Neural-network predictions for possibly hypothetical materials

[ML-DFT-r2SCAN] Tc4Ti3V (space group I4/mmm): cohesive energy = 5.97 eV/atom
[ML-r2SCAN+rVV10] film of rhombohedral SnSb2Te4 (0001) on hexagonal hafnium diboride (0001), coincidence cell 3: shortest distance across = 2.77 Å